Calculated results with some random noise added

With approximate HSE06, we obtain for the nearest-neighbour configuration of the Al monovacancy and a single Hf atom replacing Al in rhombohedral LaAlO3 (remark: the host may rearrange around Hf_Al–v_Al(+1)) a transition level below conduction band (+1/-2) of 4.58 eV.
With approximate HSE06, we obtain for the first-neighbour pair formed by Al occupying one Si site and interstitial F in α-quartz SiO2 (space group P3221) (remark: Al_Si–F_i can rearrange into a lower defect) a transition level below conduction band (-1/-2) of 4.21 eV.
Calculations on Ga on In's site in bixbyite In2O3 (space group Ia-3) with approximate HSE06 yield an energy of the +1/0 transition below the conduction band bottom of 2.28 eV.
Calculations on the Li_Zn-V_Zn pair in zinc-blende ZnSe with approximate HSE06 (remark: Li_Zn–v_Zn can rearrange into a lower defect) yield a -2/-3 level below the conduction band minimum of 1.26 eV.
Calculations on F on O's site next to a vacancy of Mg in MgO (space group Fm-3m) with approximate HSE06 yield a distance of the 0/-1 level below the conduction band of 5.75 eV.
With approximate HSE06, we obtain for a Ge atom occupying a Zr site in monoclinic ZrO2 a 0/-2 transition level relative to the CBM (downward) of 1.05 eV.
With approximate HSE06, we obtain for N on O's site next to W on In's site in InGaZnO4 (space group P2/m) (an ordered alloy) (remark: N_O–W_In(+5) is lower with its parts further apart; the host may rearrange around N_O–W_In(+5); N_O–W_In(+5) may not be converged) a transition level below conduction band (+5/+2) of 2.5 eV.
Calculations on the nearest-neighbour configuration of Sn occupying one In site and substitutional P on the In site in zinc-blende InP (space group F-43m) with approximate HSE06 yield a transition level below conduction band (+3/+2) of 0.85 eV.
Calculations on the first-neighbour pair formed by the H interstitial and a single Mo atom replacing W in tungstenite (WS2) (space group P63/mmc) with approximate HSE06 yield a 0/-1 level below the conduction band minimum of 0.1 eV.
Calculations on a vacancy on the Si site beside Te in place of one Si atom in Si-I with approximate HSE06 yield a ε(0/-1) measured down from the conduction band edge of -0.17 eV.
With approximate HSE06, we obtain for a complex of substitutional Sn on the Hf sublattice and Zr at a Hf site in monoclinic HfO2 (space group P21/c) a distance of the 0/-2 level below the conduction band of 1.18 eV.
Calculations on the 1NN complex of C on the B sublattice with the N vacancy in BN (space group F-43m) with approximate HSE06 (remark: C_B–v_N can rearrange into a lower defect) yield a transition level below conduction band (+1/0) of 2.2 eV.
With approximate HSE06, we obtain for strontium on the lanthanum site beside a Si_La substitution in hexagonal La2O3 (remark: the host may rearrange around Si_La–Sr_La(+2)) an energy of the +2/+1 transition below the conduction band bottom of 4.74 eV.
With approximate HSE06, we obtain for C on O's site next to La on Al's site in α-Al2O3 (space group R-3c) (remark: the host may rearrange around C_O–La_Al(+2)) a transition level below conduction band (+2/0) of 4.32 eV.
With approximate HSE06, we obtain for F on O's site next to a vacancy of O in cubic Y2O3 a transition level below conduction band (+2/+1) of 1.4 eV.